These calculated values have been blurred a little, so none is exact

Within approximate DFT-HSE06, Ti incorporated on the In sublattice next to Si incorporated on the In sublattice (Ti<sub>In</sub>–Si<sub>In</sub>) in bixbyite indium(III) oxide is found to have an association energy for (Si<sub>In</sub>-Ti<sub>In</sub>) (q = +3) from Si<sub>In</sub> (q = +1) + Ti<sub>In</sub> (q = +1) + h⁺ (energy released on pairing) of 0.06 eV.
C on O's site next to Ca on Hf's site in monoclinic HfO2 (space group P21/c) was studied in approximate DFT-HSE06, where its association energy for (C<sub>O</sub>-Ca<sub>Hf</sub>) (q = 0) from C<sub>O</sub> (q = +2) + Ca<sub>Hf</sub> (q = -2) (energy released on pairing) equals 1.92 eV.
Within approximate DFT-HSE06, Ti incorporated on the Al sublattice next to Hf incorporated on the Al sublattice (Ti<sub>Al</sub>–Hf<sub>Al</sub>) in aluminum nitride is found to have an association energy for (Hf<sub>Al</sub>-Ti<sub>Al</sub>) (q = 0) from Hf<sub>Al</sub> (q = 0) + Ti<sub>Al</sub> (q = 0) (energy released on pairing) of 0.98 eV.
Ga on Si's site next to interstitial Ni in diamond cubic Si (space group Fd-3m) was studied in approximate DFT-HSE06, where its association energy for neutral pair from neutral constituents (energy released on pairing) equals 0.48 eV.
S on O's site next to Zn on Ga's site in beta-Ga2O3 (space group C2/m) was studied in approximate DFT-HSE06, where its association energy for (S<sub>O</sub>-Zn<sub>Ga</sub>) (q = +1) from S<sub>O</sub> (q = +2) + Zn<sub>Ga</sub> (q = -1) (energy released on pairing) equals 1.13 eV.
Within approximate DFT-HSE06, the Ga vacancy next to Ge incorporated on the Ga sublattice (V<sub>Ga</sub>–Ge<sub>Ga</sub>) in gallium(III) nitride is found to have an association energy for (Ge<sub>Ga</sub>-V<sub>Ga</sub>) (q = +1) from Ge<sub>Ga</sub> (q = +1) + V<sub>Ga</sub> (q = 0) (energy released on pairing) of 0.52 eV.
Zn incorporated on the Ga sublattice next to Be incorporated on the Ga sublattice (Zn<sub>Ga</sub>–Be<sub>Ga</sub>) in gallium(III) arsenide was studied in approximate DFT-HSE06, where its association energy for E<sub>F</sub> at the CBM (energy released on pairing) equals -0.15 eV.
Within approximate DFT-HSE06, Si on a lattice site next to S on a lattice site (Si<sub>Ge</sub>–S<sub>Ge</sub>) in germanium is found to have an association energy for E<sub>F</sub> at the VBM (energy released on pairing) of -0.06 eV.
Within approximate DFT-HSE06, Al on Zr's site next to Ga on Hf's site in HfZrO4 (space group Pc) (an ordered alloy) is found to have an association energy for E<sub>F</sub> at midgap (energy released on pairing) of -0.14 eV.
O incorporated on the C sublattice next to O incorporated on the C sublattice (O<sub>C</sub>–O<sub>C</sub>) in 4H-silicon carbide was studied in approximate DFT-HSE06, where its association energy for (O<sub>C</sub>-O<sub>C</sub>) (q = -1) from O<sub>C</sub> (q = 0) + O<sub>C</sub> (q = 0) + e⁻ (energy released on pairing) equals 1.68 eV.
Within approximate DFT-HSE06, Ga incorporated on the Al sublattice next to Ca incorporated on the Al sublattice (Ga<sub>Al</sub>–Ca<sub>Al</sub>) in α-aluminum oxide is found to have an association energy for (Ca<sub>Al</sub>-Ga<sub>Al</sub>) (q = +2) from Ca<sub>Al</sub> (q = +2) + Ga<sub>Al</sub> (q = 0) (energy released on pairing) of -0.05 eV.
Si on Ge's site next to a vacancy of Ge in rutile GeO2 (space group P42/mnm) was studied in approximate DFT-HSE06 (remark: the host may rearrange around Si_Ge–v_Ge(0); Si_Ge–v_Ge can rearrange into a lower defect; v_Ge(0) can rearrange into a lower defect; the host may rearrange around v_Ge(0); v_Ge can rearrange into a lower defect), where its association energy for neutral pair from neutral constituents (energy released on pairing) equals -0.04 eV.
The B vacancy next to Mg incorporated on the B sublattice (V<sub>B</sub>–Mg<sub>B</sub>) in boron nitride (space group No. 216) was studied in approximate DFT-HSE06 (remark: Mg_B–v_B can rearrange into a lower defect), where its association energy for (Mg<sub>B</sub>-V<sub>B</sub>) (q = -3) from Mg<sub>B</sub> (q = -1) + V<sub>B</sub> (q = -2) (energy released on pairing) equals -0.78 eV.
Within approximate DFT-HSE06, the O vacancy next to Si incorporated on the Zr sublattice (V<sub>O</sub>–Si<sub>Zr</sub>) in baddeleyite (zirconium dioxide) (remark: some electrons of Si_Zr(-2) may be the host's own) is found to have an association energy for (Si<sub>Zr</sub>-V<sub>O</sub>) (q = -2) from Si<sub>Zr</sub> (q = -2) + V<sub>O</sub> (q = 0) (energy released on pairing) of 1 eV.
Within approximate DFT-HSE06, Ga incorporated on the Ti sublattice next to Al incorporated on the Ti sublattice (Ga<sub>Ti</sub>–Al<sub>Ti</sub>) in rutile titania (space group No. 136) (remark: sensitive to the host's soft mode) is found to have an association energy for (Al<sub>Ti</sub>-Ga<sub>Ti</sub>) (q = -2) from Al<sub>Ti</sub> (q = -1) + Ga<sub>Ti</sub> (q = -1) (energy released on pairing) of -0.11 eV.